These calculated values have been blurred a little, so none is exact.

If you need the (2+/0) thermodynamic transition level above the valence band edge for N on C's site next to interstitial H in 4H-SiC (P63mc), approximate hybrid DFT (HSE06) gives 1.39 eV.
[approximate hybrid DFT (HSE06)] The energy barrier for migration within the (0 0 1) plane for the F–vacancy pair moving on the O sublattice in hexagonal La<sub>2</sub>O<sub>3</sub> (triply positive) (remark: The guest and the vacancy have formal charges of one sign, so they may repel, and be kept together only by the definition) is about 1.11 eV.
The predicted E<sub>bind</sub> (F<sub>O</sub><sup>-</sup> + P<sub>Si</sub><sup>-</sup> → (F<sub>O</sub>-P<sub>Si</sub>)<sup>2-</sup>, positive if bound) for F on O's site next to P on Si's site in Si2N2O (Cmc21), using approximate hybrid DFT (HSE06), is 0.99 eV.
With the approximate r2SCAN with HSE06 band edges functional, the hole barrier height for the 6H-SiC (000-1)–Eu interface (remark: this method failed its lab check) works out to about 1.39 eV.
Approximate HSE06+SOC | the GaSb–InAs<sub>1−x</sub>Sb<sub>x</sub> (x = 0.3125) heterointerface, pseudomorphic on GaSb(001) (remark: a layer has next to no gap) | CBM of InAs<sub>0.6875</sub>Sb<sub>0.3125</sub> relative to GaSb | about -0.8 eV
For the E<sub>bind</sub> (As<sub>Si</sub><sup>+</sup> + C<sub>i</sub><sup>-</sup> → (As<sub>Si</sub>-C<sub>i</sub>)<sup>0</sup>, positive if bound) for the As–C complex (As<sub>Si</sub>–C<sub>i</sub>) in diamond cubic Si (#227), the approximate hybrid DFT (HSE06) value is about 0.45 eV.
Applied to the In–Sb complex (In<sub>Si</sub>–Sb<sub>Si</sub>) in diamond cubic Si (#227), approximate DFT (r2SCAN) gives the minimum energy found with respect to the nearest pair for charge 0 and defect–defect distance 4.52 Å as about -0.1 eV.
The interface segregation energy with respect to a bulk-like site in In<sub>0.5</sub>Ga<sub>0.5</sub>As for substitutional Cd on the Al, Ga or In site at the In<sub>0.5</sub>Al<sub>0.5</sub>As/In<sub>0.5</sub>Ga<sub>0.5</sub>As(001) heterointerface (1.44×10¹⁴ cm⁻²), according to approximate DFT (r2SCAN), is about -0.1 eV.
The upper bound to the energy barrier for migration in three dimensions obtained with approximate DFT (r2SCAN) for interstitial W diffusion in θ-Al<sub>2</sub>O<sub>3</sub> (doubly positive, unpaired electrons: 2) is 1.94 eV.
Result for an interstitial Na atom at the Si<sub>0.5</sub>Ge<sub>0.5</sub>-on-Si(110) interface (0.6×10¹⁴ cm⁻²) (remark: the alloy is an ordered stand-in), approximate DFT (r2SCAN) level, interface segregation energy E<sub>seg</sub> with respect to bulk Si: about -0.3 eV.
